At the ML-r2SCAN+rVV10 level, a-Hf₀.₄₄Zr₀.₃₉Nb₀.₁₇Ox (remark: a learned potential made the glass) shows an E_form of -3.54 eV per atom.

At the ML-r²SCAN level, KYSnS4 in R-3 shows a directionally averaged lattice thermal conductivity κl at 300 K for a monoisotopic composition (Peierls–Boltzmann equation, r2SCAN) of 1.53 W/mK.